Properties predicted by machine learning for possibly hypothetical materials (not first-principles results)

## tetragonal Li2LaAlS4 (space group I-42m)
ML-r2SCAN meta-GGA results
remark: without LO-TO splitting
highest phonon wavenumber at q = 0 (without LO–TO splitting): 452 1/cm

## tetragonal CaMnAlNbN4 (space group P4/mmm)
ML-r2SCAN meta-GGA results
E_form: -1.08 eV per atom

## Nb(110) on CaWO4(001)
ML-r²SCAN+rVV10 results
remark: this method failed a lab check
ideal work of separation: 1.79 J/m^2

## a-(TiO2)0.37(ZrO2)0.31(GeO2)0.18(MgO)0.14
ML-r²SCAN+rVV10 results
remark: a learned potential made the glass
E-modulus: 116 GPa